Calculated results with some random noise added

formula; space group; case; functional; remark; result
alpha-Al2O3; R-3c; Ge on Al's site next to a vacancy of O; approximate HSE06; Ge_Al–v_O can rearrange into a lower defect; 0/-1 level, VBM-referenced 6.03 eV
monoclinic HfO2; P21/c; C at a site normally held by O with one C atom in place of a host O atom as its nearest neighbour; approximate HSE06; "C_O–C_O(+8) may not be converged; C_O–C_O(+6) may not be converged; the host may rearrange around C_O–C_O(+8); a level of C_O–C_O may be missing"; transition level above valence band (+8/+6) 0.2 eV